Rough figures, taken from calculations and perturbed at random

Calculations on a Zr–Si defect pair (Zr_Hf–Si_Hf) in polar orthorhombic hafnia (Pca21) with approximate hybrid DFT (HSE06) yield an acceptor level (0/1-) above Ev of 5.32 eV. With approximate hybrid DFT (HSE06), we obtain for a Zn–C defect pair (Zn_Al–C_N) in wurtzite aluminum nitride (P63mc) (remark: C_N–Zn_Al(+3) has rearranged away from the named sites) a transition level (3+/0) above Ev of 0.32 eV. Calculations on a Mn–F defect pair (Mn_Ga–F_N) in α-gallium(III) nitride with approximate hybrid DFT (HSE06) yield a double donor level (2+/1+) above Ev of 0.75 eV. Calculations on a N–F defect pair (N_O–F_O) in cubic yttria with approximate hybrid DFT (HSE06) yield a donor level (1+/0) above Ev of 2.25 eV. With approximate hybrid DFT (HSE06), we obtain for a Cu–Ge defect pair (Cu_i–Ge_Si) in quartz (silicon dioxide) (P3221) (remark: the host may rearrange around Ge_Si–Cu_i(-1)) a transition level (1+/1-) above Ev of 5.04 eV. Calculations on a vacancy–Ge defect pair (V_Si–Ge_Si) in silicon-I with approximate hybrid DFT (HSE06) (remark: the host may rearrange around Ge_Si–v_Si(-2)) yield a double acceptor level (1-/2-) above Ev of 0.5 eV. With approximate hybrid DFT (HSE06), we obtain for Mg on Si's site next to Si on C's site in 4H-SiC (P63mc) a transition level (3+/0) above Ev of 1.17 eV.